Properties predicted by machine learning

Y8NiAu2 [C2/m, No. 12], Y hopping between interstitial positions, path: the easiest / ML-r²SCAN on a learned potential's paths / migration barrier: 0.45 eV
Cr5In2SbMo2O17 [R3c], (0001) surface / ML-r²SCAN+U / surface energy: 1.20 J/m2
MgIn4N4S [R3m, No. 160] / ML-r²SCAN+rVV10 / mean electron mass: 0.104 m_e
LuB2/Si(111) Schottky junction, with Te segregation / ML-r2SCAN meta-GGA / interface energy: 1.16 J/m²
ScInAs2O6 [P1, No. 1] / ML-r²SCAN+U / hole mass: 2.75 m_e
VAlGe30C32 [P-43m, No. 215] / ML-r2SCAN meta-GGA / electronic permittivity by r2SCAN: 8.1
RhSi/diamond(111) Schottky junction / ML-r²SCAN with HSE06 band edges (remark: this method failed a lab check) / electron barrier: 4.45 eV
Ra3(PO4)2 [R-3m], (01-12) surface, from the bulk band edges / ML-r2SCAN meta-GGA / ionization energy: 5.50 eV
Ca3GeBr2(001) surface [Immm, No. 71] / ML-r2SCAN meta-GGA / ionization energy: 2.71 eV
Ac2Fe3Co3B36 [Pmm2, No. 25] / ML-DFT-LDA / shear modulus: 185 GPa
a-HfSiO4 with a largely disordered LuZr metal gate, with 7 O/nm² at the interface / ML-r2SCAN meta-GGA (remark: a learned potential made the glass) / unrelaxed work of separation: 2.83 J/m²
KCo4As3 [P4/mmm] / ML-r2SCAN meta-GGA / energy of formation: -0.21 eV/atom
orthorhombic OsP2(010)/trigonal PtS2(0001) stack / ML-r²SCAN+rVV10 with HSE06 band edges / valence offset (film less substrate): -0.57 eV
amorphous As57La23Al20 oxide / an ML model of a learned potential / density: 4.24 g/cm³
Mg7Ge9O24 [P2], (20-1) surface / an ML model of the study of adsorption in HSE06+D4 (starting from r²SCAN's structures) / adsorption energy of NH3 by HSE06+D4: -1.50 eV
amorphous 49.5SnO₂·40.7WO₃·9.9Ga₂O₃ / ML-r²SCAN+rVV10 (remark: a learned potential made the glass) / density: 6.09 g/cm³